All values below are estimates from a machine-learned model of what the named method would give, not calculations or measurements. Some random noise has been added.

Surrogate DFT-HSE06 predicts the interstitial trapping energy (energy before capture minus energy after, neutral charge states throughout) for an interstitial platinum atom added to a vacancy decorated with four Se on adjacent substitutional sites in diamond cubic Si to be 1.1 eV.
The predicted binding energy (positive if they attract) (between neutral defects) for Sn on Si's site next to interstitial Cu in diamond cubic Si (Fd-3m), using surrogate DFT-HSE06, is 0.3 eV.
Modelling an interstitial sulfur atom held at a cluster of two Bi substituted next to a vacancy in diamond cubic Si (Fd-3m) (remark: all defects neutral) with surrogate DFT-HSE06, one finds that the binding energy of the added interstitial is about 2.82 eV.
The overall binding energy for a single Sn2In2V defect in diamond cubic Si (remark: all defects neutral), according to surrogate DFT-HSE06, is 4.9 eV.
The entry for an Au–Be defect pair (Au$_{\mathrm{i}}$–Be$_{\mathrm{Si}}$) in zinc-blende SiGe (ordered arrangement of the alloy atoms) records the surrogate DFT-HSE06 binding energy (positive if they attract) (between neutral defects) as 1.1 eV.
Question: For Ag in an interstitial position neighboring a Ru substitutional in silicon-I, what is the binding energy (positive if they attract) (between neutral defects) in surrogate DFT-HSE06? Answer: 2.0 eV.
If you need the capture energy (drop in energy on adding one neutral interstitial to the neutral cluster) for Ge containing an extra chlorine atom between lattice sites attached to a single Te2V defect, surrogate DFT-HSE06 gives 3.17 eV.
Based on surrogate DFT-HSE06, the pair binding energy (neutral pair from neutral constituents, energy released on pairing) for the arsenic-cobalt pair (As_Si–Co_Si) in zinc-blende SiGe (chemically ordered alloy) is estimated at 1.3 eV.
Q: What is the surrogate DFT-HSE06 pairing energy for neutral pair from neutral constituents (positive means attraction) for interstitial N next to interstitial Pd in diamond-cubic Ge (Fd-3m)? A: about 1.4 eV.
With surrogate DFT-HSE06, the association energy (neutral pair from neutral constituents, energy cost of separating the pair) for an interstitial S atom paired with substitutional Ag on the Ge site in zinc-blende SiGe (ordered alloy) is about 1.4 eV.
For the tantalum interstitial bound to a cluster of two Al substituted next to a vacancy in diamond-cubic germanium (Fd3̄m, #227) (remark: all defects neutral), the stepwise interstitial binding energy expected from surrogate DFT-HSE06 is 2.2 eV.
Checked the surrogate DFT-HSE06 binding energy of the complex for neutral defects (energy cost of separating the pair) for the Co–Al complex (Co$_{\mathrm{i}}$–Al$_{\mathrm{Ge}}$) in Ge and got about 1.1 eV.
